Neural-network predictions for possibly hypothetical materials (not calculations).

With ML-r2SCAN+rVV10, we obtain for K3PuS8Sc3 (R-3m) a hole eff. mass of 1.56 m_e.
Calculations on ClH6N2Na (Ibam) with ML-r2SCAN+rVV10 yield an average electron effective mass of 0.48 m_e.
Calculations on Ca2Cs2Te2 (P-3m1) with ML-r2SCAN+rVV10 yield a predicted bandgap energy of 0.00 eV.
Calculations on MnMo2Se2S4 (Pc) with ML-r2SCAN+rVV10 yield a hole eff. mass of 1.39 m_e.
With ML-DFT-HSE06, we obtain for the (110) facet of Be2O12Si5 (C2) (from the bulk band edges) an ionization potential (IP) of 9.44 eV.
With ML-r2SCAN with HSE06 band edges, we obtain for As-site Mg (MgAs) in As4Fe (C2221) (remark: further charges may be stable) a (1+/0) donor level above the valence band of 0.41 eV.
Calculations on F6H3Y (R3m) with ML-DFT-r2SCAN yield a hole eff. mass of 7.3 m_e.
With ML-r2SCAN+rVV10, we obtain for amorphous Si50Y33Mg17 oxide (remark: a learned potential made the glass) a formation energy per atom (E_form) of -3.30 eV atom⁻¹.
Calculations on the (010) facet of BNO2Zn2 (Cmc21) with ML-DFT-r2SCAN yield a surface formation energy of 0.96 J m-2.
With ML-DFT-r2SCAN, we obtain for a single Rb ↔ Sc site swap in O8RbS2Sc (P-3m1) (charge: 0) a close anti-site pair energy of 4.40 eV.
Calculations on a film of orthorhombic CsS(101) on B1 LuN(100) with ML-r2SCAN+rVV10 with HSE06 band edges yield a valence band step from the substrate to the film of -1.30 eV.
Calculations on AlBe2S2Sb (Cmc21) (temperature: 300) with ML-DFT-r2SCAN yield a κ_L (avg., isotopically pure, 300 K, r2SCAN-BTE) of 26.2 W/m-K.